Importantly, the ML-estimated lattice parameter c of B2MnPd5Sc2 [P4/mbm, #127] is 0.3839 nm.
Importantly, the ML-estimated lattice parameter c of CdCl6K3Na [R-3c, #167] is 0.918 nm.